compound; symmetry; case; functional; remark; result
amorphous As44Zr18Si38; -; -; ML-r2SCAN+rVV10; a learned potential made the glass; density 4.72 g/cm³
film of Ca5Ge3 on AlGaN2 (0001); -; -; ML-r2SCAN; -; interface energy 1.00 J/m²
Mo (110)/Sn-terminated CaSnO3 (010); -; -; ML-r2SCAN+rVV10 with HSE06 band edges; -; electron barrier 0.72 eV
RbTaO3; C2/m; W on Ta's site; ML-DD-RSH-CAM; further charges may be stable; transition level above valence band (0/-1) 5.97 eV
melt-quenched amorphous 41La2O3–29.9Al2O3–17.1HfO2–12SiO2 (mol%); -; -; ML-r2SCAN+rVV10; a learned potential made the glass; Young's modulus 94 GPa
(10-11) LuCo3 surface; P63/mmc, hexagonal; -; ML-r2SCAN+rVV10; -; work function 3.41 eV
CuPd (110)/CoSi (110); -; -; ML-r2SCAN+rVV10; this method failed a lab check; work of separation 3.44 J/m²
Si0.28125Ge0.71875/Ge0.9375Sn0.0625 on Si(001); -; -; ML-HSE06+SOC; this method failed a lab check; hole barrier from the first layer into the second -0.44 eV
Rh6Zn5Al; P2/m; -; ML-PBEsol; -; resistivity at 300 K 4.59 μΩ cm
Zr2AlSi; Pmmn; -; ML-r2SCAN; -; plasma frequency 3.59 eV
(0001) KGa(SeO4)2 surface; P-3m1, trigonal; -; ML-r2SCAN+rVV10; -; ionization potential 6.40 eV
Ba2CuCr2F14; C2/c, monoclinic; -; ML-r2SCAN+U; -; mean electron effective mass 27.6 electron masses
film of ZrZn on InGaP2 (001); -; -; ML-r2SCAN; -; interface energy -0.61 J/m²
PtS3; Cmcm, orthorhombic; fluorine dopant on a sulfur site; ML-r2SCAN+rVV10 with HSE06 band edges; further charges may be stable; transition level above valence band (+1/0) 0.22 eV
Na2Li8O5; I4/mmm, tetragonal; temperature: 300; ML-r2SCAN; -; mean lattice thermal conductivity with one isotope of each element at 300 K by the Boltzmann equation in r2SCAN 4.9 W/(m K)
melt-quenched amorphous As18Ge7Te75; -; -; an ML model of a learned potential; -; density 5.50 g/cm³
melt-quenched amorphous Si0.56Al0.38Y0.06O1.024N0.504; -; -; ML-r2SCAN; a learned potential made the glass; formation energy -2.35 eV/atom
MgBeSn2As4; I-4; Li on Mg's site; ML-r2SCAN+rVV10 with HSE06 band edges; further charges may be stable; transition level above valence band (+1/0) 0.01 eV
Sr5Sb3O15Br; P63cm, hexagonal; -; ML-r2SCAN; -; mean electron effective mass 1.90 electron masses
K2WCl6; Fm-3m, cubic; -; ML-r2SCAN+U+rVV10 and HSE06; -; electronic permittivity 3.13
VO(S2O7)(SO4); P-1, triclinic; (1-10) surface plane, from the bulk band edges; ML-r2SCAN+rVV10; -; ionization potential 8.81 eV
Pd4Cu3Fe; Pmma, orthorhombic; -; ML-r2SCAN; -; plasma frequency 4.61 eV
(102) MgCd3Te4 surface; I-42m, tetragonal; -; ML-r2SCAN; -; ionization potential 5.72 eV
Mg (0001)/diamond-type C (111); -; -; ML-r2SCAN+rVV10; this method failed a lab check; work of separation 0.93 J/m²